Crystal  Symmetry  Functional  Result
TlMgCrF6  Ima2  ML-hybrid DFT (HSE06)  high-frequency dielectric constant ε_∞ 2.45
NaLiCrO4  Cmcm  ML-r²SCAN and HSE06  high-frequency dielectric constant ε_∞ 2.99
SrAl2(P2O7)2  P-1  ML-hybrid DFT (HSE06)  high-frequency dielectric constant ε_∞ 2.55
GaSnF6  P31m  ML-HSE06, on the structure from r²SCAN+U  high-frequency dielectric constant ε_∞ 2.34
K6Rb2ZrMo4O18  R3m  ML-DFT (r2SCAN)  high-frequency dielectric constant ε_∞ 2.80
Na7Ti12O28  Pm  ML-DFT (r2SCAN)  r2SCAN high-frequency relative permittivity 4.63
Sr2HgMgSe4  P2/m  ML-hybrid DFT (HSE06)  high-frequency dielectric constant ε_∞ 6.37
Ba2Pb3O8  P21/m  ML-r²SCAN0  high-frequency dielectric constant ε_∞ 3.97